The following values are all machine-learning estimates of the named functional's results, rather than calculations or measurements. Some random noise has been added.

For a system consisting of the oxygen vacancy paired with a manganese interstitial in A-lanthanum(III) oxide, the surrogate HSE Eb (neutral defects, positive means attraction) is 1.8 eV.
For sulfur at an interstitial site paired with platinum at an interstitial site in Ge (germanium), the surrogate HSE binding energy (positive if they attract) (between neutral defects) is 0.7 eV.
The association energy (positive means attraction) for neutral pair from neutral constituents obtained with surrogate HSE for a defect pair of Mn incorporated on the Ge sublattice and Au incorporated on the Si sublattice in zinc-blende SiGe (F-43m, ordered alloy) is 0.4 eV.
Going by surrogate r²SCAN, the relaxed separation work for CaF2(111) covered first with an amount of phosphorus equivalent to 0.20 ML and then with Rh(001) (remark: not checked against measurements) should be 0.0 J/m2.
Here the relaxed work of separation for the Bi(0001)/TaN-terminated tungsten carbide-structured TaN(10-11) stack with nitrogen at an areal density of 11.9 nm^-2 between the layers (remark: this method has passed no lab check, and failed one on pairs that react) is given by surrogate r2SCAN+rVV10 as 0.6 J/m2.
Checked the surrogate HSE E_bind (neutral pair from neutral constituents, energy released on pairing) for a nearest-neighbor Ru_Y–C_O pair in C-type Y2O3 and got about 3.4 eV.
Applied to TiAl(101) bonded to YF3(010) with fluorine impurities at 1.4e15 cm⁻² in between (remark: not checked against measurements), surrogate r²SCAN gives the relaxed work of adhesion as 0.1 J/m2.
Based on surrogate HSE, the Eb (isolated defects minus complex) for neutral defects for the Cl_Te-Cl_Te associate in zincblende cadmium telluride is estimated at 0.28 eV.
Entry for one carbon atom in place of a host Si atom located at the Si(110)/Hf5Ge3 boundary (remark: an idealized interface): surrogate r²SCAN minimum segregation energy (interface minus semiconductor interior, at the most favourable site) = -2.2 eV.
Modelling the defect in diamond-cubic Ge (Fd-3m) made by adding one chlorine atom in an interstitial position to the dopant-decorated vacancy Sb4V with surrogate HSE, one finds that the interstitial detachment energy (cost of moving the added interstitial far from the cluster, all species neutral) is about 1.1 eV.
We report the surrogate HSE association energy for neutral pair from neutral constituents (energy released on pairing) for a Na-for-Cd substitution next to S at an interstitial site in zinc-blende cadmium(II) telluride as 0.7 eV.
Surrogate HSE E_bind (neutral defects, energy cost of separating the pair) for H on O's site next to interstitial Mn in theta-Al2O3 (C2/m): 3.24 eV.
Here the relaxed separation energy per unit area for the CuPd(110)/PtCoO2(01-12) junction incorporating hydrogen at 0.38 monolayer coverage (remark: this method has passed no lab check, and failed one on pairs that react) is given by surrogate r2SCAN+rVV10 as 1.8 J/m2.
